Neural-network predictions for known or invented materials (not simulated directly).

Crystal	Space group	System	Theory	Result
Ba₃ZnPa₂O₉	P-3m1, trigonal	at T = 300 K	ML-DFT (r2SCAN)	v_median of heat-carrying phonons 2.3 km/s
K₃VO₃S	P2₁/m, monoclinic	-	ML-r²SCAN shifted to the HSE06 gap	direct-transition absorption onset at α = 10 × 10⁴ cm⁻¹ 4.6 eV
Fm-3m KBr(100) on Im-3m W(100)	-	-	ML-r²SCAN+rVV10	shortest interatomic distance across the interface 2.8 Å
K₂Rh₂NpS₆	C2/m, monoclinic	-	ML-r²SCAN+rVV10	specific heat at constant volume at 298 K 0.35 J/g·K
Hf₂Mg₂₆PN₁₉	Pnma, orthorhombic	-	ML-DFT (r2SCAN)	phonon contribution to the Helmholtz free energy (T = 1000 K) -185 meV atom⁻¹
As₄Te₃S₄	C2/m, monoclinic	-	ML-r²SCAN+rVV10	S-wave velocity V_S 1.8 km/s
Ca₄Nb₂WO₁₂	R3m, rhombohedral	-	ML-hybrid DFT (HSE06)	below-bandgap Fresnel reflectance 0.12
Lu6Sc5AlO18	Cm	-	ML-r²SCAN shifted to the HSE06 gap	direct-transition absorption onset at α = 10 × 10⁴ cm⁻¹ 6.4 eV